Rough figures, taken from calculations and perturbed at random

| crystal | case | theory | remark | binding energy (positive if they attract) (N_O(-1) + S_O(0) → N_O–S_O(-1)) [eV] |
|---|---|---|---|---|
| monoclinic HfO2 | S at an O site beside N in place of one O atom | approximate HSE06 | a level of N_O–S_O may be missing | -0.05 |